{"compound": "SrTe3Pd5Ru2", "space_group": "P-4", "method": "ML-DFT (r2SCAN)", "remark": "without LO-TO splitting", "highest optical phonon frequency at Γ [cm-1]": 226}
{"compound": "CaZn3S4", "space_group": "P3m1", "method": "ML-DFT (r2SCAN)", "remark": "without LO-TO splitting", "highest optical phonon frequency at Γ [cm-1]": 373}
{"compound": "Cu12Al4Ge3SiS20", "space_group": "P1", "method": "ML-r2SCANh", "remark": "without LO-TO splitting", "highest optical phonon frequency at Γ [cm-1]": 487}
{"compound": "BaCaNp2O7", "space_group": "P-6m2", "method": "ML-DFT (r2SCAN)", "remark": "without LO-TO splitting", "highest optical phonon frequency at Γ [cm-1]": 686}
{"compound": "pyrochlore erbium ruthenate", "method": "ML-PBEsol+U", "remark": "without LO-TO splitting", "highest optical phonon frequency at Γ [cm-1]": 718}
{"compound": "Rb4Au6Se3S2", "space_group": "P31m", "method": "ML-DFT (r2SCAN)", "remark": "without LO-TO splitting", "highest optical phonon frequency at Γ [cm-1]": 324}
{"compound": "BaLaTlO4", "space_group": "P4/ncc", "method": "ML-DFT (r2SCAN)", "remark": "without LO-TO splitting", "highest optical phonon frequency at Γ [cm-1]": 593}
{"compound": "TlPtAsO6", "space_group": "P-31c", "method": "ML-DFT (r2SCAN)", "remark": "without LO-TO splitting", "highest optical phonon frequency at Γ [cm-1]": 690}
{"compound": "Ba3Sc6TiTe7S7", "space_group": "P1", "method": "ML-r2SCAN+rVV10", "remark": "without LO-TO splitting", "highest optical phonon frequency at Γ [cm-1]": 366}
{"compound": "germanium ditelluride", "space_group": "Cm", "method": "ML-r2SCAN+rVV10", "remark": "without LO-TO splitting", "highest optical phonon frequency at Γ [cm-1]": 247}
{"compound": "Rb2GdY2Ho3O10", "space_group": "P2", "method": "ML-DFT (r2SCAN)", "remark": "without LO-TO splitting", "highest optical phonon frequency at Γ [cm-1]": 592}
{"compound": "Cs4Bi2ZnCl12", "space_group": "R-3m", "method": "ML-r2SCAN+U+rVV10", "remark": "without LO-TO splitting", "highest optical phonon frequency at Γ [cm-1]": 300}